At the ML-r²SCAN level, ScNiPt4 (F-43m) shows a lowest plasmon energy of 12.1 eV.

According to ML-r²SCAN, MgTaFe2 (P4/mmm) has a lowest plasmon energy of 17.2 eV.

According to ML-r²SCAN, triclinic Tc2As3 (P-1) has a lowest plasmon energy of 21.9 eV.

According to ML-r²SCAN, cubic Sc4In3CuPd4Au (F-43m) has a lowest plasmon energy of 11.9 eV.

According to ML-r²SCAN, TiFeAg2 (P4/mmm) has a lowest plasmon energy of 10.3 eV.

At the ML-r²SCAN level, trigonal Ba6Ga17Cu5Pd12 (P3) shows a lowest plasmon energy of 11.6 eV.

According to ML-r²SCAN, Ag8NiHf2 (C2/m) has a lowest plasmon energy of 9.8 eV.

According to ML-r²SCAN, monoclinic Y2Pd2Cu3 (C2/m) has a lowest plasmon energy of 11.2 eV.